Surrogate-model predictions for known or invented materials:

formula & symmetry & case & method & remark & result \\
\hline
ordered Al0.125Ga0.875N & F-43m, cubic & neutral point defect V_Ga, gallium-rich environment & ML-r2SCAN & - & formation energy 7.4 eV \\
Na2In3ZrTe6 & R-3m & - & ML-r2SCAN+rVV10 & - & shear modulus G 20 GPa \\
PtSiGe & F-43m, cubic & neutral point defect V_Si, silicon-rich environment & ML-r2SCAN & - & formation energy -0.1 eV \\
amorphous Si33.8Al2.9O45.5N17.7 & - & - & ML-r2SCAN & a learned potential made the glass & estimated gap with tail states 3.9 eV \\
CsYSe2O6(001) & Pnma, orthorhombic & from the bulk band edges & ML-r2SCAN & - & ionization energy 6.0 eV \\
interface between Au (001) and C-terminated W2C (110) & - & - & ML-r2SCAN+rVV10 & this method failed a lab check & ideal work of separation 2.4 J/m2 \\
PdYSrGe & F-43m, cubic & - & ML-HSE06 & - & estimated band-gap energy 0.0 eV \\
TbRbS2 & R-3m, rhombohedral & - & ML-r2SCAN, averaged at 300 K, over all directions & - & avg. m_h* 0.9 m_e \\